Estimates, from a fitted model

For each compound: ML-estimated fundamental gap [eV]; ML-estimated Debye temperature θ_D [kelvins]; ML-estimated CTE [ppm/K]
AlS2Tl, 2.7 200 12.0
IF3, 3.1 170 35.3
Ga2.92Al0.08SiAg3Se8, 2.2 200 8.8
CaCe2S3.92Se0.08, 2.2 300 12.4
AgN0.04P14.96, 1.5 320 12.6
KNb0.7Ta0.3O3, 3.2 470 8.0
SiRbAgS3, 3.1 200 21.7
K3Cr2Bi3S12, 1.1 200 19.9
K0.8Na0.2Be2BO3F2, 8.3 520 18.1
Li0.1Zn0.9Ge0.72B1.28N3, 4.2 720 4.5
Rb4Sn3PbI12, 1.3 120 30.8
Ba0.97Ca0.03O, 4.2 290 16.5
Ti4Cr0.6GeP5.4O24, 3.0 560 5.0
Al0.7In0.3As, 2.0 330 5.0
In2NiO4, 2.6 410 9.0
Rb2VCuSe4, 1.4 160 25.3
Cs0.97Na0.03PPbS4, 2.6 160 23.0
NiCu2F6, 3.8 380 12.0
CaAl2S3.98V0.02, 4.4 370 12.1
Na3AsSe4, 2.1 180 33.2
BiSeCl, 1.5 150 20.4
Ag3SBr0.6I0.4, 1.0 140 21.7
MoGa0.005Se1.995, 1.4 250 8.7
Cs2AgBi0.34Sb0.66Br6, 2.1 140 25.9
MnSbO2Br, 2.8 230 14.5
Sr2TbNbO6, 3.8 440 8.6
Ba0.9Mg0.1Sr5Te6, 3.2 200 15.4
Cu2SiSnS4, 2.1 300 9.6
KFe0.6Ni1.4S2, 0.60 270 24.0
CrAgSe1.88S0.12, 0.54 180 9.9
RbAgSnSe3, 1.6 150 23.7
Fe2As2Ag4O9 (P21/c), 2.0 250 8.9